- BPO4(100) (I-4)/Ag2GeS3(100) (Cmc2_1) junction: ML-r2SCAN+rVV10 (remark: this method failed a lab check) interfacial work of separation 0.14 J m-2